Approximate values: calculated results with some random noise added.

The approximate r2SCAN+rVV10 functional places the ideal work of separation (W_sep) for the V(110)/BaNiF6(11-20) interface (remark: this method failed a lab check: work of separation) at 4.11 J m⁻².
For the BaZrO3(100)/hexagonal BN(0001) interface, the ideal work of separation (W_sep) expected from approximate r2SCAN+rVV10 is 0.2 J m⁻².
At the approximate r2SCAN+rVV10 level, the ideal work of separation (W_sep) for the CrN(100)/monoclinic Ga2O3(100) interface is 2.69 J m⁻².
With the approximate r2SCAN+rVV10 functional, the ideal work of separation (W_sep) for Fm-3m NiSi2(110) on R-3c LaAlO3(10-14) (remark: this method failed a lab check: work of separation) works out to 1.72 J m⁻².
For the separation work for a film of TiAl(101) on orthorhombic perovskite-type CaZrO3(001) (remark: this method failed a lab check: a work of adhesion's change between two substrates), the approximate r2SCAN+rVV10 value is 1.85 J m⁻².
